Output of a DFT surrogate for materials that may not exist.

monoclinic O6 Tl2 W1 in #14
functional: ML-r2SCAN
vibrational free energy (298 K): 23 meV/atom

tetragonal Bi1 Hf1 Sb1 Zr1 in #83
functional: ML-r2SCAN+rVV10
lowest plasmon: 16.9 eV

amorphous Ge45Si16Te26Se13
functional: ML-r2SCAN+rVV10
remark: a learned potential made the glass
mean coordination: 3.2

Co8Sb2IrRh7 in Pbcn
functional: ML-r2SCAN
absorption of a small sphere in water (400 to 700 nm): 11.6 μm²/μm³

Na3MoO3Cl3 in R3
functional: ML-r2SCAN
largest clamped film e31f: 0.186 C/m²

trigonal F6 Mg1 Pt1 in #163, at T = 300 K
functional: ML-r2SCAN
lattice thermal conductivity: 7.5 W/(m K)

orthorhombic Ge5 Ru3 Yb2 in #72
functional: ML-r2SCAN
elastic constant (C44): 74.2 GPa

monoclinic Cu2 Sc1 Zn9 in #12
functional: ML-r2SCAN
highest plasma frequency: 5.57 eV

tetragonal Cu1 La2 Pt3 Zn4 in #115
functional: ML-r2SCAN
unscreened plasma energy of free electrons: 4.46 eV

TlTbS2 in R-3m
functional: ML-r2SCAN+rVV10
elastic constant (C44): 31.1 GPa

Nb5CrC3N3 in Cmmm
functional: ML-r2SCAN
interband ε2 (1.25 eV): 33.4

Ba2Pd6GaSb in R-3m
functional: ML-r2SCAN
absorption of a small sphere in water (700 to 1350 nm): 5.78 μm²/μm³